Estimated by a model fitted to DFT

ZnSe2(100) (Pa-3) with a BaPd(010) (Cmcm) overlayer / estimated r2SCAN+rVV10 (remark: this method failed a lab check: work of separation) / W_sep: 2.9 J m⁻²
CoSn(10-10) (P6/mmm) with a Pd7Se4(110) (P2_12_12) overlayer / estimated r2SCAN+rVV10 / W_sep: 2.9 J m⁻²
Nb3Pt(110) (Pm-3n) with a ScSi(001) (Cmcm) overlayer / estimated r2SCAN+rVV10 / W_sep: 3.7 J m⁻²
RuGa2(010) (Fddd) with a Fe(110) (Im-3m) overlayer / estimated r2SCAN+rVV10 (remark: this method failed a lab check: work of separation) / W_sep: 3.4 J m⁻²
Cr(110) bonded to Y2Si2O7(111) (thortveitite type) / estimated r2SCAN+rVV10 (remark: this method failed a lab check: a work of adhesion's change between two substrates) / W_sep: 1.6 J m⁻²
Pm-3m YB6(110) on I4/mmm NbPd3(001) / estimated r2SCAN+rVV10 / W_sep: 3.8 J m⁻²
YTaO4(010) (P2/c) with a TiAl(001) (P4/mmm) overlayer / estimated r2SCAN+rVV10 (remark: this method failed a lab check: work of separation) / W_sep: 2 J m⁻²
CuAu(101) (P4/mmm) with a LaSn3(111) (Pm-3m) overlayer / estimated r2SCAN+rVV10 / W_sep: 2 J m⁻²
AlInAs2(001) (P-4m2) [zincblende (100)] with a Pt2Si(112) (I4/mmm) overlayer / estimated r2SCAN+rVV10 (remark: this method failed a lab check: work of separation) / W_sep: 1.4 J m⁻²
MoS2(0001) (R3m) with a KSmS2(0001) (R-3m) overlayer / estimated r2SCAN+rVV10 / W_sep: 0.3 J m⁻²
CsAu(110) (Pm-3m) with a LaYO3(110) (Pnma) overlayer / estimated r2SCAN+rVV10 / W_sep: 0.7 J m⁻²
Bi2O2Se(112) (I4/mmm) with an InSe(0001) (P-6m2) overlayer / estimated r2SCAN+rVV10 / W_sep: 0.3 J m⁻²
Th2N2Te(103) (I4/mmm) with a Fe(110) (Im-3m) overlayer / estimated r2SCAN+rVV10 (remark: this method failed a lab check: work of separation) / W_sep: 2.2 J m⁻²
NaI(100) (Fm-3m) with a LaNi2(111) (Fd-3m) overlayer / estimated r2SCAN+rVV10 (remark: this method failed a lab check: work of separation) / W_sep: 0.5 J m⁻²
Na(110) bonded to MgB2(10−11) (aluminium diboride type) / estimated r2SCAN+rVV10 (remark: this method has passed no lab check, and failed one on pairs that react) / W_sep: 1.1 J m⁻²
Be(0001) on CaF2(110) (fluorite structure) / estimated r2SCAN+rVV10 (remark: this method failed a lab check: a work of adhesion's change between two substrates) / W_sep: 0.3 J m⁻²
Na2Te(110) (Fm-3m) with a HfC(100) (Fm-3m) overlayer / estimated r2SCAN+rVV10 (remark: this method failed a lab check: work of separation) / W_sep: 0.5 J m⁻²
PdCu3(100) (Pm-3m) with a ZrMo2(100) (Fd-3m) overlayer / estimated r2SCAN+rVV10 / W_sep: 4 J m⁻²
SnSe(100) (Pnma) with a Cs2HgO2(101) (I4/mmm) overlayer / estimated r2SCAN+rVV10 / W_sep: 0.2 J m⁻²
Ti3Se4(10-10) (P6_3/m) with a PdAs2(110) (Pa-3) overlayer / estimated r2SCAN+rVV10 / W_sep: 1.4 J m⁻²
GaF3(01-12) (R-3c) with a Ta2Se3(10-1) (P2_1/m) overlayer / estimated r2SCAN+rVV10 (remark: this method failed a lab check: work of separation) / W_sep: 0.5 J m⁻²
TaP(101) (I4_1md) with a WC(10-10) (P-6m2) overlayer / estimated r2SCAN+rVV10 / W_sep: 3.5 J m⁻²
Pm-3m YAg(100) on Fm-3m NbN(100) / estimated r2SCAN+rVV10 / W_sep: 2.8 J m⁻²
I-42d AgInTe2(110) on P42/mnm ZnF2(100) / estimated r2SCAN+rVV10 / W_sep: 0.5 J m⁻²